Estimates, from a fitted model

Columns: ML-estimated formation energy [eV/atom]; ML-estimated Young's modulus E [gigapascals]; ML-estimated thermal conductivity κ [W/(m K)]; ML-estimated Debye characteristic temperature [K]; ML-estimated melting point T_m [K]
Li$_2$N$_2$: -0.33 91 26.5 576 856
ScSn$_{1.43}$Zn$_{1.57}$: -0.48 106 33.5 308 1161
NaF$_2$: -1.9 35.6 2.58 332 569
Ga$_3$Yb$_5$: -0.50 52 1.69 181 1092
H$_2$Se: -0.06 11.1 4.19 166 298
MoF2: -2.2 56 3.89 278 1063
SbI5: -0.17 13.3 0.486 98.6 424
SiH$_4$: 0.03 7.5 6.9 221 104
Cl$_6$Na$_2$Ni: -1.3 20.8 1.39 209 611
W$_2$Dy$_2$O$_9$: -3.0 153 2.89 371 1866
Cs2ZnI4: -1.4 12.1 0.478 95.2 736
Lu$_{0.48}$Hf$_{0.52}$F$_{3.4}$: -4.2 95 3.62 314 1448
GaCsN$_4$O$_{12}$: -0.72 26.2 1.39 250 575
Al$_4$MgS$_7$: -1.4 87 2.30 420 1410
Na$_6$O$_{11}$Ti$_4$: -2.8 147 2.80 542 1402
Sc3C0.17N1.78: -1.6 196 24.7 603 2345